| crystal | space group | method | result |
|---|---|---|---|
| Pb7SeBr12 | R-3 | ML-r2SCAN+rVV10 | effective mass (holes) 1.59 m_e |
| KVH2Cl8 | P-1 | ML-r2SCAN+rVV10 | effective mass (holes) 3.6 m_e |
| RaY2Nb2O9 | I4/mmm | an ML model of a calculation of effective masses (r2SCAN on HSE06's structure, without spin-orbit coupling) | average hole effective mass 2.58 m_e |
| KPdIrI6 | P-31c | ML-DFT (r2SCAN) | effective mass (holes) 4.0 m_e |
| Cs5Rb6Nb3AgI22 | Cm | ML-r2SCAN+rVV10 | effective mass (holes) 6.6 m_e |
| Cs3Hg2ZnF9 | P-3m1 | ML-r2SCAN+U | effective mass (holes) 1.34 m_e |
| CaS2F10 | C2/c | ML-r2SCAN+rVV10 | effective mass (holes) 9.6 m_e |
| Mn2Si2O7 | C2/m | ML-r2SCAN+U | effective mass (holes) 3.23 m_e |
| KLi2SbTe4 | Pnma | ML-r2SCAN+rVV10 | effective mass (holes) 0.90 m_e |
| Cs3CoO3 | Cmcm | ML-r2SCAN+U+rVV10 | effective mass (holes) 18.1 m_e |
| C10H8O4 | C2/c | ML-r2SCAN+rVV10 | effective mass (holes) 4.5 m_e |
| Rb2O2H2SCl4 | Cmc21 | ML-DFT (r2SCAN) | effective mass (holes) 4.2 m_e |
| TiSnO4 | P2/c | ML-DFT (r2SCAN) | effective mass (holes) 2.52 m_e |
| Na5NbO5 | C2/m | ML-DFT (r2SCAN) | effective mass (holes) 5.4 m_e |
| U3MnTlZnO13 | P-1 | ML-r2SCAN+U | effective mass (holes) 6.2 m_e |
| Ca3OSe2 | P-3c1 | ML-DFT (r2SCAN) | effective mass (holes) 0.94 m_e |